# Estimates from a network trained on simulations for possibly hypothetical materials

[ML-r2SCAN+rVV10] Cu3Au(111) bonded to scheelite-type BaWO4(001) (remark: this method failed a lab check): work of separation = 0.5 J/m²
[ML-r2SCAN] Y2AuGe2 [C2/m]: estimated band gap = 0.0 eV
[ML-r2SCAN with HSE06 band edges] strontium hafnate [Pnma], Cr at the Hf position, in the growth that favours it most (remark: further charges may be stable): formation energy with Fermi level in mid gap = 0.4 eV
[ML-r2SCAN+rVV10] monolayer GeS on Al(110): unrelaxed work of separation = 1.1 J/m²
[ML-r2SCAN+rVV10] melt-quenched amorphous Si-C-O-H (26 at.% C, 9 at.% O and 6 at.% H, balance Si, 2.242 g/cm3) (remark: a learned potential made the glass): formation energy = -0.1 eV/atom
[ML-r2SCAN+rVV10] Na2Y2HfSe6 [C2/m]: formation energy = -1.9 eV per atom
[ML-r2SCAN+rVV10] (101)-oriented MgSnAs2 surface [I-42d]: surface energy = 0.9 J/m²
[ML-r2SCAN] Ti2Rh3Cu [P4/mmm]: shear modulus = 69 GPa
[ML-r2SCAN] In7GaIr5Pt5Pb [P4/mmm]: phonon-limited resistivity at 300 K = 15 μΩ cm
[ML-r2SCAN+rVV10] TlBr2 [Pnna]: bulk modulus = 15 GPa
[ML-HSE06 + SOC] In0.625Al0.375As0.75Sb0.25/InAs heterojunction, pseudomorphic on InP(001) (remark: this method failed a lab check): electron barrier from the first layer into the second = -0.6 eV
[ML-r2SCAN] CoNi8Rh4 [C2/m]: plasma frequency = 4.8 eV